These calculated values have been blurred a little, so none is exact.

For the ε(+/0) − E_v of the indium–vacancy pair (InSi–VSi) in diamond cubic silicon, approximate r2SCAN yields -0.6 eV.
For the ε(+/-) − E_v of an interstitial copper atom (Cu_i) in monoclinic hafnia, approximate PBE0 yields 5.47 eV.
This section concerns lanthanum incorporated on the aluminum sublattice next to magnesium incorporated on the aluminum sublattice (LaAl–MgAl) in sapphire (aluminum oxide), whose ε(0/-) − E_v in approximate HSE06 is about 1.7 eV.
Question: For Ca on Al's site next to Y on Al's site in α-Al2O3 (R-3c), what is the ε(+/0) − E_v in approximate PBE0? Answer: 1.1 eV.
